At the ML-r²SCAN level, hexagonal TlBa2RuNb2O9 [P63/mmc, no. 194] shows a Young's modulus of 210 GPa.
According to ML-r²SCAN, trigonal CuSc2Se4 [P-31m, no. 162] has a Young's modulus of 52 GPa.
At the ML-r²SCAN level, hexagonal ZrTaNi6 [P-6m2, no. 187] shows a Young's modulus of 233 GPa.
At the ML-r²SCAN level, TaRuIrZn [F-43m] shows a Young's modulus of 329 GPa.
According to ML-r²SCAN, cubic Nd10Fe13C18 [I-43m, no. 217] has a Young's modulus of 200 GPa.
According to ML-r2SCAN+rVV10, tetragonal CaMg2Zn2PbSe6 [I-4m2, no. 119] has a Young's modulus of 49.7 GPa.
At the ML-r²SCAN level, tetragonal LuCdAs2 [P4/nmm, no. 129] shows a Young's modulus of 88 GPa.
At the ML-r²SCAN level, orthorhombic Sr3Sb2O7 [Cmcm, no. 63] shows a Young's modulus of 152 GPa.